- Cu3N on amorphous Al2O3: ML-r2SCAN (remark: a learned potential made the glass) work of adhesion W_ad for rigid separation 1.2 J/m²
- crystalline Zr3AlC4 in contact with Al2O3: ML-r2SCAN (remark: a learned potential made the glass) work of adhesion W_ad for rigid separation 2.9 J/m²
- Hf3Be in contact with Al2O3, with 7 interfacial O atoms per nm²: ML-r2SCAN (remark: a learned potential made the glass) work of adhesion W_ad for rigid separation 2.5 J/m²
- largely disordered AgPb in contact with HfO2, with 7 interfacial O atoms per nm²: ML-r2SCAN (remark: a learned potential made the glass) work of adhesion W_ad for rigid separation 2.8 J/m²
- TaV in contact with Al2O3: ML-r2SCAN (remark: a learned potential made the glass) work of adhesion W_ad for rigid separation 3.1 J/m²
- Co in contact with HfO2: ML-r2SCAN (remark: a learned potential made the glass) work of adhesion W_ad for rigid separation 2.1 J/m²
- Al3Cd on amorphous HfO2 with 4.5 O/nm² between them: ML-r2SCAN (remark: a learned potential made the glass) work of adhesion W_ad for rigid separation 3.2 J/m²
- crystalline NiWC2 in contact with HfO2: ML-r2SCAN (remark: a learned potential made the glass) work of adhesion W_ad for rigid separation 1.5 J/m²
- largely disordered CdTc in contact with HfO2, with 2 interfacial O atoms per nm²: ML-r2SCAN (remark: a learned potential made the glass) work of adhesion W_ad for rigid separation 2.0 J/m²
- crystalline CrTc in contact with ZrO2: ML-r2SCAN (remark: a learned potential made the glass) work of adhesion W_ad for rigid separation 3.0 J/m²
- crystalline Mo3TiN4 in contact with HfSiO4, with 2 interfacial O atoms per nm²: ML-r2SCAN (remark: a learned potential made the glass) work of adhesion W_ad for rigid separation 2.0 J/m²
- Ca3Sr in contact with ZrO2: ML-r2SCAN (remark: a learned potential made the glass) work of adhesion W_ad for rigid separation 3.3 J/m²
- Be3Hf in contact with ZrO2: ML-r2SCAN (remark: a learned potential made the glass) work of adhesion W_ad for rigid separation 3.8 J/m²
- crystalline AgIr in contact with Al2O3: ML-r2SCAN (remark: a learned potential made the glass) work of adhesion W_ad for rigid separation 1.0 J/m²
- WSi3 in contact with Al2O3, with 4.5 interfacial O atoms per nm²: ML-r2SCAN (remark: a learned potential made the glass) work of adhesion W_ad for rigid separation 2.2 J/m²
- CuHf on amorphous SiO2: ML-r2SCAN (remark: a learned potential made the glass) work of adhesion W_ad for rigid separation 2.1 J/m²
- crystalline Ti3Mo in contact with ZrO2: ML-r2SCAN (remark: a learned potential made the glass) work of adhesion W_ad for rigid separation 4.5 J/m²
- Fe3W in contact with Al2O3: ML-r2SCAN (remark: a learned potential made the glass) work of adhesion W_ad for rigid separation 2.2 J/m²
- AuBi in contact with ZrO2, with 4.5 interfacial O atoms per nm²: ML-r2SCAN (remark: a learned potential made the glass) work of adhesion W_ad for rigid separation 2.2 J/m²
- crystalline V3WN4 in contact with ZrO2: ML-r2SCAN (remark: a learned potential made the glass) work of adhesion W_ad for rigid separation 2.1 J/m²
- largely disordered CdZn in contact with ZrO2: ML-r2SCAN (remark: a learned potential made the glass) work of adhesion W_ad for rigid separation 0.7 J/m²
- Pt3Au in contact with HfSiO4, with 7 interfacial O atoms per nm²: ML-r2SCAN (remark: a learned potential made the glass) work of adhesion W_ad for rigid separation 1.2 J/m²
- Cd3Nb in contact with HfSiO4: ML-r2SCAN (remark: a learned potential made the glass) work of adhesion W_ad for rigid separation 0.4 J/m²
- crystalline W3TaN4 in contact with Al2O3, with 7 interfacial O atoms per nm²: ML-r2SCAN (remark: a learned potential made the glass) work of adhesion W_ad for rigid separation 3.4 J/m²